ML-r²SCAN+rVV10 predicts that Br2 Zn1 in R-3m has an average electron effective mass of 0.34 m₀.